{"formula": "InGaP (87.5% In)–In0.8125Al0.1875As0.5625P0.4375 heterointerface on a (001) In0.875Al0.125As substrate", "xc": "ML-HSE06 + SOC", "estimated bandgap of In0.875Ga0.125P [eV]": 1.02}
{"formula": "MgSe–In0.75Al0.25As0.6875P0.3125 heterointerface on a (001) InP substrate", "xc": "ML-HSE06 + SOC", "estimated bandgap of MgSe [eV]": 3.54}
{"formula": "ZnTe–ZnSTe (75% Te) heterointerface on a (001) CdTe substrate", "xc": "ML-HSE06 + SOC", "estimated bandgap of ZnTe [eV]": 1.19}
{"formula": "GaAs0.625Sb0.375/Al0.375Ga0.625As0.8125Sb0.1875 on InP(001)", "xc": "ML-HSE06 + SOC", "estimated bandgap of GaAs0.625Sb0.375 [eV]": 0.64}
{"formula": "ZnCdSe (31.25% Zn)–GaAsSb (50% Sb) heterointerface on a (110) Ge substrate", "xc": "ML-HSE06 + SOC", "estimated bandgap of Zn0.3125Cd0.6875Se [eV]": 1.53}
{"formula": "ZnMgS (12.5% Zn)–In0.25Al0.75As0.5625Sb0.4375 heterointerface on a (110) InP substrate", "xc": "ML-HSE06 + SOC", "estimated bandgap of Zn0.125Mg0.875S [eV]": 3.33}
{"formula": "AlSb–Al0.8125Ga0.1875As0.125Sb0.875 heterointerface on a (001) InAs substrate", "xc": "ML-HSE06 + SOC", "estimated bandgap of AlSb [eV]": 1.41}
{"formula": "GeSn (12.5% Sn)–SiGe (40.625% Ge) heterointerface on a (110) Si0.75Ge0.25 substrate", "xc": "ML-HSE06 + SOC", "estimated bandgap of Ge0.875Sn0.125 [eV]": 0.157}
{"formula": "GaAsP (12.5% P)–InGaP (56.25% In) heterointerface on a (001) GaAs substrate", "xc": "ML-HSE06 + SOC", "estimated bandgap of GaAs0.875P0.125 [eV]": 1.41}
{"formula": "HgCdS (18.75% Hg)–CdMgS (6.25% Cd) heterointerface on a (001) GaAs substrate", "xc": "ML-HSE06 + SOC", "estimated bandgap of Hg0.1875Cd0.8125S [eV]": 1.66}
{"formula": "SiGe (28.125% Ge)–Si0.5Ge0.40625Sn0.09375 heterointerface on a (001) Ge substrate", "xc": "ML-HSE06 + SOC", "estimated bandgap of Si0.71875Ge0.28125 [eV]": 0.55}
{"formula": "CdS0.25Se0.4375Te0.3125–HgCdSe (18.75% Hg) heterointerface on a (110) GaSb substrate", "xc": "ML-HSE06 + SOC", "estimated bandgap of CdS0.25Se0.4375Te0.3125 [eV]": 1.20}
{"formula": "InAlAs (18.75% In)–In0.125Al0.25Ga0.625As0.3125P0.6875 heterointerface on a (001) GaAs substrate", "xc": "ML-HSE06 + SOC", "estimated bandgap of In0.1875Al0.8125As [eV]": 1.83}
{"formula": "In0.25Al0.75N/Al0.125Ga0.875N on GaN(0001)", "xc": "ML-HSE06 + SOC", "estimated bandgap of In0.25Al0.75N [eV]": 3.47}
{"formula": "InGaAs (56.25% In)–In0.3125Ga0.6875As0.8125P0.1875 heterointerface on a (110) Ge substrate", "xc": "ML-HSE06 + SOC", "estimated bandgap of In0.5625Ga0.4375As [eV]": 0.69}
{"formula": "In0.1875Ga0.8125As0.75Sb0.25–Ge heterointerface on a (001) Si0.5Ge0.5 substrate", "xc": "ML-HSE06 + SOC", "estimated bandgap of In0.1875Ga0.8125As0.75Sb0.25 [eV]": 0.66}